CuZn(110)/LaOBr(001) stack; ML-r²SCAN+rVV10 (remark: this method failed a lab check); work of separation 0.27 J/m²
Na2OsO2(YO3) [P-1]; ML-r²SCAN+U (remark: without LO-TO splitting); highest zone-center phonon frequency 802 cm-1
Cl2Sc4O7 [P-1]; ML-r2SCAN; mean electron effective mass 1.87 m_e
amorphous Y38Al28Si27Sr7 oxide; ML-r2SCAN (remark: a learned potential made the glass); formation energy -3.37 eV/atom
Ga2GeTe5 [Cmcm]; ML-r2SCAN; formation energy -0.19 eV/atom
SnCoN [I-42m]; ML-r2SCAN; bulk modulus 99 GPa
SnMnF3 [P-1]; ML-HSE06; estimated band gap 2.36 eV
amorphous Ge17Sb14Te50Se19; ML-r²SCAN+rVV10 (remark: a learned potential made the glass); formation energy -0.02 eV/atom
amorphous Ni69Ba31 oxynitride with 13% N; ML-r²SCAN+rVV10 (remark: a learned potential made the glass); density 5.64 g/cm³
KTaO3/SrZr0.75Ge0.25O3 heterostructure (substrate: SrTiO3(001)); an ML model of a dielectric-dependent hybrid+SOC (remark: this method failed a lab check); hole barrier from the first layer into the second 0.07 eV
MgGeV2O8 [P-3m1]; ML-r2SCAN; bulk modulus 107 GPa
Co4Cu7Pd [Amm2]; ML-r2SCAN; bulk modulus 177 GPa